Estimates only: a machine-learned model predicted what each named method would give, and no value below is a calculation or measurement. Some random noise has been added.

Our estimated r2SCAN+rVV10 estimate of the relaxed work of separation (impurity left on the energetically preferred surface) for In(101) on Al-ended 211 MAX-type Ti2AlN(0001) with 2.9 C atoms per square nanometre between them (remark: this method has passed no lab check, and failed one on pairs that react) is 1.1 J/m2.
The segregation energy (negative when the best interface site is more stable than a site inside the semiconductor) that estimated r2SCAN assigns to a single Pd interstitial placed at the Mo-on-Si(110) interface (remark: an idealized interface) is about -2.0 eV.
Estimated r2SCAN segregation energy (dopant energy at the best interface site minus that inside the semiconductor) for the Ti2Cu3/Si(001) heterointerface hosting a single Co interstitial (remark: an idealized interface): about -3.7 eV.
For NiGe on Ge(111) with one Sn atom in place of a host Ge atom at the interface (remark: an idealized interface), we find the estimated r2SCAN solute segregation energy (energy with the dopant at its preferred interface site less that with it in the semiconductor) to be about -0.21 eV.
Entry for Au on the Si sublattice in the first coordination shell of a single Au atom replacing Si in Si (Fd-3m): estimated HSE06 defect binding energy (pair and separate parts all uncharged, positive means bound) = 0.7 eV.
Estimated HSE06 predicts the pair binding energy for a single Se atom replacing Ge next to a single N interstitial in SiGe, ordered as zinc blende (the real alloy is random) (remark: all defects neutral) to be 1.4 eV.
Q: What is the estimated HSE06 pair dissociation energy (energy needed to split the neutral pair into isolated neutral defects) for a pair of adjacent defects in SiGe, ordered as zinc blende (the real alloy is random) comprising Co occupying one Si site and Ag substituting for Ge? A: 0.6 eV.
Estimated HSE06 predicts the pair binding energy (energy of the isolated neutral defects minus that of the neutral pair) for one Fe atom in place of a host Si atom with one Mn atom in an interstitial position as its nearest neighbour in β-Si3N4 to be about 5.34 eV.
Entry for an interstitial Zn atom located at the SiGe(110)/Cd boundary (remark: an idealized interface): estimated r2SCAN bulk-to-interface segregation energy = about -1.9 eV.
Within estimated r2SCAN, the energy of segregation (dopant at the optimal interface site minus dopant in the semiconductor) for the Zr3Au (relaxed from COD 1510331)/Si(110) heterointerface hosting Sb on the Si sublattice (remark: an idealized interface) comes to -0.8 eV.
With exchange and correlation described by estimated r2SCAN+rVV10, the interfacial work of separation (both surfaces relaxed, impurity retained by the one that binds it more strongly) for Ag(001) on rock salt-type VC(001) with S impurities at 6.5e14 cm⁻² between them (remark: this method has passed no lab check, and failed one on pairs that react) is about 0.77 J/m2.
In estimated r2SCAN, the segregation energy per dopant atom associated with substitutional Ga on the Ge site at the interface between Eu and Ge(001) (remark: an idealized interface) is -0.9 eV.
Note that the estimated HSE06 pairing energy (isolated neutral defects minus neutral pair, positive if bound) for a defect pair in monoclinic ZrO2 with interstitial Ni next to Sc on the Zr sublattice is 4.9 eV.
